# Values estimated by a neural network for known or invented materials (not first-principles results)

Sr5Ru4Zn (space group P4/mmm, tetragonal) was studied in ML-DFT-r2SCAN, where its energy of formation equals 0.13 eV/atom.

Within ML-r2SCAN with HSE06 band edges, Mo3S4/Si(110) (remark: this method failed a lab check) is found to have an electron barrier of 0.34 eV.

Within ML-r2SCAN+rVV10 with HSE06 band edges, R-3m RbErO2(0001) on R-3c Ba3W2O9(01-12) (remark: 4f levels left out) is found to have a valence offset (film less substrate) of 3.87 eV.

NiB on 3C-SiC(110) was studied in ML-DFT-r2SCAN, where its interface energy equals 1.79 J/m².

Within ML-r2SCAN+rVV10 with HSE06 band edges, R-3m CuInO2(01-12) on Pna21 LiB3O5(100) is found to have a valence offset (film less substrate) of 3.49 eV.

TiNiP(10-13) surface (space group P63/mmc, hexagonal) was studied in ML-DFT-r2SCAN, where its surface energy equals 1.91 J/m2.

Gd2CrO2Se2(0001) surface (space group R-3m, rhombohedral) was studied in ML-DFT-r2SCAN, where its ionization energy equals 3.95 eV.

YCoB2O6 (space group R3, rhombohedral) was studied in ML-DFT-HSE06, where its electronic permittivity equals 3.98.

Within ML-r2SCAN+rVV10, C14H10Cl4 (space group P21, monoclinic) is found to have a shear modulus of 5.0 GPa.

Within ML-DFT-r2SCAN, MoRh3/ZnTe(110) is found to have an interface energy of 1.11 J/m².

the a-SiO2/a-HfO2 interface with In–Sc oxide interlayer (cation ratio 50:50) was studied in ML-DFT-r2SCAN (remark: a learned potential made the glass; this method failed a lab check; the HfO2 is largely crystalline), where its threshold shift equals -0.121 V.

Within ML-DFT-r2SCAN, LaTh2Ti3U6(001) surface (space group Amm2, orthorhombic) is found to have a surface energy of 1.26 J/m2.

Within ML-DFT-r2SCAN, InSbC2NO (space group Pbcm) is found to have an electronic permittivity of 6.16.

Within ML-r2SCAN+rVV10, GaMgSeS glass (atomic ratio Ga:Mg:Se:S = 29:8:54:9) (remark: a learned potential made the glass) is found to have a formation energy of -0.63 eV/atom.

La2VAgO6 (space group C2/m, monoclinic) was studied in ML-r2SCAN+U, where its predicted band gap equals 2.06 eV.

Within an ML model of a learned potential, amorphous As63Y23Ti14 oxide is found to have a density of 4.06 g/cm³.

MgB2C2 (space group Cmce, orthorhombic) was studied in ML-DFT-r2SCAN, where its predicted band gap equals 1.31 eV.

Within ML-r2SCAN+rVV10, monolayer MoSe2 on PdBi2 is found to have a unrelaxed work of separation of 0.36 J/m².

Be2TeS (space group P63mc) was studied in ML-DFT-HSE06, where its predicted band gap equals 2.84 eV.

In and Sc on each other's sites in Sc2InAl (space group I4/mmm) (charge: 0) was studied in ML-r2SCAN+rVV10, where its energy to exchange two nearby atoms equals 1.62 eV.

Within ML-DFT-r2SCAN, CaLaPdGe2 (space group C2/m, monoclinic) is found to have a shear modulus of 35.2 GPa.

Within ML-DFT-r2SCAN, NiSb/AlGaAs2(001) is found to have an interface energy of 0.98 J/m².

Within ML-DFT-r2SCAN, Ca12NdZn3In2Ni (space group Cm, monoclinic) is found to have an energy of formation of -0.20 eV/atom.

Li12La5Ti8P10 (space group R-3m, rhombohedral) was studied in ML-r2SCAN, quasi-harmonic to first order, where its mean linear thermal expansion at 300 K by r2SCAN equals 14.5 10⁻⁶/K.

Within ML-DFT-r2SCAN, Mg10Ta10S14O21 (space group I-4m2, tetragonal) is found to have a mean electron mass of 0.97 m_e.

Within an ML model of the study of a defect (r2SCAN, against HSE06's band edges), Mn incorporated on the Ge sublattice in α-Ge3N4 (remark: further charges may be stable) is found to have a defect's formation energy in mid-gap, under the growth that favours it of 1.80 eV.

The (001) surface of Na3Cd11 (space group Immm) was studied in ML-DFT-r2SCAN, where its work function equals 3.28 eV.

the a-SiO2/a-HfO2 interface with Gd–La oxide interlayer (cation ratio 50:50) was studied in ML-DFT-r2SCAN (remark: a learned potential made the glass; this method failed a lab check; the HfO2 is largely crystalline), where its threshold shift equals -0.561 V.

C20H28PdN4O12 (space group P-1, triclinic) was studied in ML-r2SCAN+rVV10, where its energy of formation equals -0.44 eV/atom.

Within ML-HSE06 with spin–orbit coupling, InAs0.8125P0.1875/In0.125Ga0.875As on In0.125Al0.875As(001) (remark: this method failed a lab check) is found to have a hole barrier from the first layer into the second of 0.18 eV.

Hf31.9Y6.1O40.3N21.7 glass was studied in ML-r2SCAN+rVV10 (remark: a learned potential made the glass), where its density equals 9.16 g/cm³.

Be3SbP (space group P3m1, trigonal) was studied in ML-HSE06+D3, where its predicted band gap equals 0.37 eV.